These calculated values have been blurred a little, so none is exact

Pt [Fm-3m], vanadium migration by the vacancy mechanism, fcc, on Pt's site, paired with a vacancy of Pt
functional: approximate DFT (r2SCAN)
remark: In r2SCAN the guest polarises the host, so that the supercell has 14 Bohr magnetons at the lowest form, and 4 at the saddle
3D migration barrier: 1.55 eV

monoclinic hafnium(IV) oxide [P21/c], Si-vacancy pair (Si_{Hf}–V_{O})
functional: approximate hybrid DFT (HSE06)
ε(2+/0) − Ev: 4.12 eV

cubic diamond (carbon), B-C pair (B_{C}–C_{i})
functional: approximate hybrid DFT (HSE06)
E_bind (B_{C}^1- + C_{i}^1- → (B_{C}-C_{i})^2-, positive = bound): -0.64 eV

diamond cubic Si [Fd-3m], Bi on Si's site next to In on Si's site
functional: approximate hybrid DFT (HSE06)
E_bind (EF at the VBM, positive = bound): 0.36 eV

alpha-aluminum(III) oxide, Si-Zn pair (Si_{Al}–Zn_{Al})
functional: approximate hybrid DFT (HSE06)
E_bind (Si_{Al}^1+ + Zn_{Al}^0 → (Si_{Al}-Zn_{Al})^1+, positive = bound): -0.35 eV

zinc monoxide, O-vacancy-assisted migration of O-site F, +1 charge state
functional: approximate hybrid DFT (HSE06)
migration energy barrier Em parallel to the (0 0 1) plane: 2.32 eV

monoclinic gallium sesquioxide, Be-In pair (Be_{Ga}–In_{Ga})
functional: approximate hybrid DFT (HSE06)
E_bind (EF at the CBM, positive = bound): 0.35 eV

antiferrodistortive strontium titanium trioxide, H-H pair (H_{i}–H_{i})
functional: approximate hybrid DFT (HSE06)
remark: sensitive to the host's soft mode; the perfect host can distort, which the reference lacks
E_bind (H_{i}^1+ + H_{i}^1+ → (H_{i}-H_{i})^2+, positive = bound): -0.1 eV